| Compound | Symmetry | Functional | Remark | Result |
|---|---|---|---|---|
| NdCuAsO | P4/nmm, no. 129 | ML-DFT (r2SCAN) | - | energy of formation -1.87 eV/atom |
| amorphous Y0.9Nb0.1O1.6/3C-SiC heterojunction | - | ML-r²SCAN with hybrid band edges | a learned potential made the glass; this method failed a lab check | electron barrier 2.47 eV |
| junction between LaScO3 and Sr0.5Ca0.5Zr0.5Hf0.5O3 (substrate: BaTiO3(001)) | - | an ML model of a dielectric-dependent hybrid + SOC | this method failed a lab check | electron barrier from the first layer into the second -0.57 eV |
| junction between Al0.75Ga0.25As0.1875Sb0.8125 and Zn0.4375Cd0.5625S0.3125Te0.6875 (substrate: InSb(001)) | - | ML-HSE06 + SOC | this method failed a lab check | electron barrier from the first layer into the second -0.37 eV |